Surrogate-model predictions

1. monoclinic HfO2, W_Hf-K_i complex: estimated HSE06 neutral binding energy 1.23 eV